| formula | space group | functional | nc(589 nm) |
|---|---|---|---|
| LuBaNaS3 | Cmcm | ML-r²SCAN shifted to the HSE06 gap | 2.30 |
| AgBa3Sb3 | P-1 | ML-r²SCAN+rVV10 shifted to the HSE06 gap | 3.66 |